Estimated by a model fitted to DFT

crystal & space group & system & functional & result \\
\hline
2H-MoS2 & P63/mmc, No. 194 & substitutional chlorine on the sulfur site neighboring interstitial vanadium & ML-HSE06 & association energy (energy cost of separating the pair) for Fermi energy at mid-gap 0.02 eV \\
c-In2O3 & - & Cu_In substitutional defect immediately neighbouring a vacancy on the O sublattice & ML-estimated HSE06 & energy lowering upon pairing, Cu_In(0) + v_O(+2) → Cu_In–v_O(+2) 0.92 eV \\
cassiterite (SnO2) & - & carbon at a tin site beside carbon in place of one oxygen atom & ML-estimated HSE06 & energy released by the reaction C_O(+4) + C_Sn(0) → C_O–C_Sn(+4) 3.88 eV \\
wurtzite BeO & P63mc & substitutional Ga on the O site next to the Li_i defect & surrogate HSE06 & binding energy with pair and constituents neutral 6.04 eV \\